Output of a DFT surrogate for materials that may not exist (not first-principles results).

crystal  space group  system  functional  WF [eV]
BaAgInBi2  I-4m2  (112) surface  ML-r2SCAN+rVV10  3.80